Estimates, from a fitted model

ML-estimated band gap [eV]:
potassium sodium thallium oxide (K0.98Na0.02TlO) = 1.8
Bi2C4Ca9I8 = 1.5
Ba2LaGa0.92In0.08S5 = 3.2
silver beryllium indium selenide (AgBe2InSe4) = 2.2
CdH6WO7 = 4.3
Zn0.25Ca0.75O = 5.1
Ag6Ge2Mn2S9 = 2.1
As2MgSn = 1.1
BaOSSr = 3.7
Sr1.2Ba2.8InAgSe6 = 2.2
titanium copper selenide (TiCu3Se4) = 1.4
lead titanium oxide (Pb2TiO4) = 3.0
Nd4O4Te3 = 1.6
tantalum zinc sulfide (TaZnS3) = 1.1
Zn5CuO6 = 2.8
InC0.05N0.95 [P63mc] = 0.9